In3La5Y (space group P63/mcm) by ML-DFT-r2SCAN => plasma frequency 2.1 eV
BaGa2Mg2Se3Te3 (space group C2/m), tellurium vacancy, in the growth that favours it most by ML-r2SCAN+rVV10 with HSE06 band edges (remark: further charges may be stable) => formation energy with Fermi level in mid gap 1.7 eV
Ge3Rh2S3 (space group R-3), Rh vacancy by ML-DFT-HSE06 (remark: further charges may be stable) => transition level above valence band (+1/0) 0.0 eV
VB2/Ge(110) by ML-r2SCAN with HSE06 band edges (remark: this method failed a lab check) => electron barrier 0.5 eV